Sr2YGe (P21/m) by ML-r2SCAN → modulus of rigidity (G) 17.7 GPa
Th(111)/Ru(10-10) interface by ML-r²SCAN+rVV10 (remark: this method failed a lab check) → work of separation 4.55 J/m^2